At the ML-r2SCAN+rVV10 level, amorphous Hf52Co30Zn18 oxide (remark: a learned potential made the glass) shows an E of 126 GPa.
At the ML-r2SCAN+rVV10 with HSE06 band edges level, N_Te in ZrGeTe₄ (space group Cmc2₁, #36) (remark: further charges may be stable) shows a (0/−1) defect level above the top of the valence band of 0.0 eV.
At the ML-r2SCAN+rVV10 level, Rb₂CeAg₂S₄ (space group C2/m, #12) shows a CBM effective mass of 29 m0.
According to ML-r2SCAN, SrBiLaTe₄ (space group P2/m, #10) has an electronic part of the relative permittivity at the r²SCAN level of 9.
According to ML-r2SCAN with HSE06 band edges, ScSe on InP(110) (remark: this method failed a lab check) has an n-type Schottky barrier of 0.3 eV.
At the ML-r2SCAN level, CaThNb₂O₈ (space group C2, #5) shows a m_h* of 2.7 m0.
According to ML-r2SCAN, V_Ga⁰ in ErZn₁₁Ga (space group C2/m, #12) (Ga-rich) has a ΔE_f of 0.8 eV.
At the ML-HSE06 level, Sb_Fe in Ti₂Fe₃Sb₂ (space group R3m, #160) (remark: further charges may be stable) shows a (+1/0) defect level above the top of the valence band of 1.2 eV.